Calculated results with some random noise added

formula	space group	case	method	remark	result
metallic rhodium	-	vacancy-mediated nickel diffusion on the rhodium sublattice	approximate r²SCAN	-	ΔE<sub>m</sub> for 3D migration 1.43 eV
rutile germanium oxide	-	ruthenium diffusing interstitially, doubly positive	approximate r²SCAN	-	E<sub>m</sub> along [1 0 0] 2.87 eV
corundum aluminium oxide	-	iron diffusing interstitially, doubly positive	approximate HSE06	At the highest saddle the closed shell isn't the lowest electronic state; If the spin changes on the way, to 4 unpaired electrons, the barrier in r2SCAN could be as low as 3.06 eV; If the spin changes on the way, to 4 unpaired electrons, the barrier in HSE06 could be as low as 2.54 eV; If the spin changes on the way, to 2 unpaired electrons, the barrier in r2SCAN in the smaller cell could be as low as 3.61 eV	E<sub>m</sub> along [0 0 1] 4.43 eV
monoclinic hafnium dioxide	-	(Sr<sub>Hf</sub>–F<sub>i</sub>) defect complex	approximate HSE06	Sr_Hf–F_i(0) can rearrange into a lower defect; the host may rearrange around Sr_Hf–F_i(0); Sr_Hf–F_i(-1) can rearrange into a lower defect; the host may rearrange around Sr_Hf–F_i(-1); Sr_Hf–F_i can rearrange into a lower defect	acceptor level (0/-1) above E<sub>v</sub> 0.42 eV
β-Ga2O3	C2/m	Hf on Ga's site next to S on O's site	approximate HSE06	-	transition level (+3/+1) below E<sub>c</sub> 2.78 eV
cadmium telluride	-	(Ag<sub>Cd</sub>–Na<sub>Cd</sub>) defect complex	approximate HSE06	-	E<sub>bind</sub> for neutral defects (positive if bound) 0.55 eV
hafnium orthosilicate	I4<sub>1</sub>/amd, No. 141	(La<sub>Hf</sub>–La<sub>Hf</sub>) defect complex	approximate HSE06	-	E<sub>bind</sub> for La<sub>Hf</sub><sup>-1</sup> + La<sub>Hf</sub><sup>0</sup> → (La<sub>Hf</sub>-La<sub>Hf</sub>)<sup>-1</sup> (positive if bound) -0.12 eV
gallium(III) nitride	-	(Fe<sub>Ga</sub>–V<sub>Ga</sub>) defect complex	approximate HSE06	-	E<sub>bind</sub> for Fe<sub>Ga</sub><sup>0</sup> + V<sub>Ga</sub><sup>-1</sup> → (Fe<sub>Ga</sub>-V<sub>Ga</sub>)<sup>-1</sup> (positive if bound) 0.17 eV
tungstenite (tungsten disulphide)	P6<sub>3</sub>/mmc, No. 194	Ti<sub>W</sub>	approximate HSE06	-	double acceptor level (-1/-2) above E<sub>v</sub> -0.04 eV
zinc-blende InP	F-43m	N on P's site next to a vacancy of In	approximate HSE06	N_P–v_In(0) can rearrange into a lower defect; the host may rearrange around N_P–v_In(0); N_P–v_In can rearrange into a lower defect; v_In(0) can rearrange into a lower defect; the host may rearrange around v_In(0); v_In can rearrange into a lower defect	E<sub>bind</sub> for neutral defects (positive if bound) 0.73 eV
zinc blende boron nitride	-	vacancy-mediated fluorine diffusion on the nitrogen sublattice, triply positive	approximate r²SCAN	The guest and the vacancy have formal charges of one sign, so they may repel, and be kept together only by the definition	ΔE<sub>m</sub> for 3D migration 5.99 eV
zinc blende boron arsenide	-	ruthenium diffusing interstitially, net charge 0, unpaired electrons: 2	approximate r²SCAN	-	ΔE<sub>m</sub> for 3D migration 2.4 eV